# Neural-network predictions for possibly hypothetical materials (not calculations)

- orthorhombic Pa4CoSe3 (space group No. 65): ML-r²SCAN N(EF) 0.83 per eV per atom
- rhombohedral V4Cr2Zn (space group No. 166): ML-r²SCAN N(EF) 0.82 per eV per atom
- orthorhombic Sc2MgGaSe5 (space group No. 36): ML-r²SCAN+rVV10 N(EF) 0.209 per eV per atom
- Mg3V2Ge18 (space group P-3m1): ML-r²SCAN N(EF) 0.182 per eV per atom